Properties predicted by machine learning for materials that may not exist (not simulated directly).

Task: estimate the ML-r2SCAN and r2SCAN+rVV10 result for K2Na2AgTe2RhS6 [P1].
Answer: high-frequency dielectric constant ε_∞ 6.16

Q: What does ML-r2SCANh give for In₂AlN₃ [I4̄m2]?
A: The high-frequency dielectric constant ε_∞ is 5.82.

Q: What does ML-HSE give for ZnP₂ (zinc diphosphide) [I4₁22]?
A: The high-frequency dielectric constant ε_∞ is 10.1.

Task: estimate the ML-r²SCAN result for MgZn3Te4 [I-42m].
Answer: electronic contribution to the dielectric constant from r2SCAN 6.93

Task: estimate the ML-r²SCAN result for BaHg4TeSe6 [Fd-3m].
Answer: electronic contribution to the dielectric constant from r2SCAN 9.7

Q: What does ML-HSE give for K3PaSn2O6 [P-3m1]?
A: The high-frequency dielectric constant ε_∞ is 3.70.

Q: What does ML-HSE give for CuZnFe₄O₈ [F4̄3m]?
A: The high-frequency dielectric constant ε_∞ is 5.17.

Q: What does ML-r²SCAN give for Ag₉TeSe₂O₁₂F₃ [P4̄3m]?
A: The high-frequency dielectric constant ε_∞ is 4.46.

Task: estimate the ML-HSE result for BeZnSn₄O₁₀ [P2₁/m].
Answer: high-frequency dielectric constant ε_∞ 3.72

Task: estimate the ML-r2SCAN+U and HSE06 result for CaMn₃(V₂O₇)₂ [P2₁/c].
Answer: high-frequency dielectric constant ε_∞ 4.24

Q: What does ML-r²SCAN give for InGaO₃ [R3̄]?
A: The high-frequency dielectric constant ε_∞ is 4.22.

Q: What does ML-r²SCAN give for Zr₄O₆(OLi)₄·Li₂O [Cc]?
A: The electronic contribution to the dielectric constant from r2SCAN is 3.93.

Q: What does ML-HSE06, on the structure from r2SCANh give for SrBO2(OH) [P21/c]?
A: The electronic contribution to the relative permittivity at the HSE06 level is 2.63.

Task: estimate the ML-r²SCAN result for AlInTeSe2 [Pn-3m].
Answer: electronic contribution to the dielectric constant from r2SCAN 6.64

Q: What does ML-HSE give for La₂MnSO₃ [P1̄]?
A: The high-frequency dielectric constant ε_∞ is 4.75.

Q: What does ML-r2SCAN+U and HSE06 give for Mg₃CoSi₂O₈ [Pmc2₁]?
A: The high-frequency dielectric constant ε_∞ is 2.86.

Task: estimate the ML-HSE result for Ca₂SiO₄ (dicalcium silicate) [P2₁/c].
Answer: high-frequency dielectric constant ε_∞ 2.95

Q: What does ML-HSE give for LaMg₃AlTi₃O₁₂ [R3̄]?
A: The high-frequency dielectric constant ε_∞ is 4.39.

Q: What does ML-r2SCAN and r2SCAN+rVV10 give for Hf₃GeS₄O₄ [R3m]?
A: The high-frequency dielectric constant ε_∞ is 6.12.

Q: What does ML-r2SCAN and r2SCAN+rVV10 give for Sr₂SO₄(TeO₃)₂ [C2/c]?
A: The high-frequency dielectric constant ε_∞ is 3.25.

Q: What does ML-r²SCAN give for Sc₂Hf₃Se₉ [R3̄m]?
A: The electronic contribution to the dielectric constant from r2SCAN is 8.7.

Task: estimate the ML-HSEsol result for C₁₇H₁₆O₄S₂ [C2/c].
Answer: high-frequency dielectric constant ε_∞ 2.91

Task: estimate the ML-HSE result for Cd₂SeO₅ [C2/c].
Answer: high-frequency dielectric constant ε_∞ 3.74

Task: estimate the ML-r²SCAN result for Bi₄Nb₂O₁₁ [P2/c].
Answer: high-frequency dielectric constant ε_∞ 6.01